Machine-learning estimates, not calculations

Formula & Theory & Remark & Work of separation [J/m²] \\
\hline
Hf(0001) on Ti-ended Ti2AlN(0001) (211 MAX structure) & estimated r2SCAN+rVV10 & this method has passed no lab check, and failed one on pairs that react & 4.43 \\
Pm-3m RuAl(100) on Cmc21 Al4CO4(010) & estimated r2SCAN+rVV10 & this method failed a lab check: work of separation & 1.9 \\
P63/mmc Zn(10-10) on R-3 CaMgC2O6(10-14) & estimated r2SCAN+rVV10 & this method failed a lab check: work of separation & 0.43 \\
tetragonal TaAs(103) on a monoclinic NbSb$_{2}$(10-1) substrate & estimated r2SCAN+rVV10 & - & 0.95 \\
P6/mmm NbB2(0001) on I4/mcm CuAl2(101) & estimated r2SCAN+rVV10 & - & 4.15 \\
hexagonal Zr$_{5}$Ge$_{3}$(10-10) on a L12 NbRh$_{3}$(110) substrate & estimated r2SCAN+rVV10 & - & 4.82 \\
Os(0001) on Ta-ended Ta2B(001) (CuAl2 structure) & estimated r2SCAN+rVV10 & this method has passed no lab check, and failed one on pairs that react & 6.03 \\
Ta(110)/B-terminated aluminium diboride-type MgB$_{2}$(0001) & estimated r2SCAN+rVV10 & this method has passed no lab check, and failed one on pairs that react & 7.63 \\
orthorhombic CaZrO$_{3}$(010) on a rhombohedral NaYS$_{2}$(10-14) substrate & estimated r2SCAN+rVV10 & - & 1.69 \\
cubic CoSi(110) on an orthorhombic CoGe$_{2}$(110) substrate & estimated r2SCAN+rVV10 & - & 3.13 \\
zircon-type YVO$_{4}$(100) on a trigonal SrMg$_{2}$N$_{2}$(0001) substrate & estimated r2SCAN+rVV10 & - & 0.86 \\
cubic AuZn(100) on a B1 ThSe(100) substrate & estimated r2SCAN+rVV10 & - & 1.73 \\
L12-ordered CuAu$_{3}$(111) on a tetragonal NbAs(001) substrate & estimated r2SCAN+rVV10 & - & 3.6 \\
R-3 ZnSnF6(01-12) on P63/mmc Al5C3N(0001) & estimated r2SCAN+rVV10 & - & 0.57 \\
tetragonal Zr$_{3}$Te(100) on a cubic Cu$_{3}$TaSe$_{4}$(100) substrate & estimated r2SCAN+rVV10 & this method failed a lab check: work of separation & 1.66 \\
Pm-3m ScAl3(100) on Cmcm CrB(111) & estimated r2SCAN+rVV10 & - & 3.33 \\
tetragonal KrF$_{2}$(112) on a trigonal Hf$_{2}$N$_{2}$S(01-11) substrate & estimated r2SCAN+rVV10 & - & 1.38 \\
hexagonal Pt$_{2}$Si$_{3}$(10-10) on a hexagonal close-packed Os(10-10) substrate & estimated r2SCAN+rVV10 & - & 3.82 \\
CsCl-type YAg(100) on a hexagonal AlN(10-10) substrate & estimated r2SCAN+rVV10 & this method failed a lab check: work of separation & 2.24 \\
β-BaO$_{2}$H$_{2}$(001) on a rhombohedral NaLuS$_{2}$(0001) substrate & estimated r2SCAN+rVV10 & - & 0.96 \\
cubic Ir(111) on a tetragonal Ga$_{2}$Te$_{5}$(100) substrate & estimated r2SCAN+rVV10 & this method failed a lab check: work of separation & 1.71 \\
I4/mmm Gd2BiO2(101) on Im-3m W(110) & estimated r2SCAN+rVV10 & - & 2.42 \\
hexagonal Nb$_{4}$AlC$_{3}$(0001) on a tetragonal CdAs$_{2}$(110) substrate & estimated r2SCAN+rVV10 & this method failed a lab check: work of separation & 2.65 \\
cubic YbHg(110) on an orthorhombic Pd$_{7}$Se$_{4}$(010) substrate & estimated r2SCAN+rVV10 & - & 2.9 \\
Hf(0001)/Si-terminated A15-type Mo$_{3}$Si(110) & estimated r2SCAN+rVV10 & this method has passed no lab check, and failed one on pairs that react & 4.08 \\
I-42d AgAlS2(101) on P31c Ge3N4(10-10) & estimated r2SCAN+rVV10 & - & 1.68 \\
L12 Ni$_{3}$Si(110) on a HfO$_{2}$(010) [Pbca] substrate & estimated r2SCAN+rVV10 & this method failed a lab check: work of separation & 2.03 \\
Pm-3m RuAl(110) on P213 CoSi(100) & estimated r2SCAN+rVV10 & - & 4.24 \\
Im-3m Li(110) on Pm-3m YbIn(111) & estimated r2SCAN+rVV10 & - & 1.66 \\
cubic HoTl(110) on a cubic LiBr(100) substrate & estimated r2SCAN+rVV10 & this method failed a lab check: work of separation & 0.41 \\
cubic TbHg(100) on a tetragonal CaMoO$_{4}$(001) substrate & estimated r2SCAN+rVV10 & this method failed a lab check: work of separation & 2.51 \\
Al(001)/MnP-type PtSi(011) & estimated r2SCAN+rVV10 & this method has passed no lab check, and failed one on pairs that react & 2.19 \\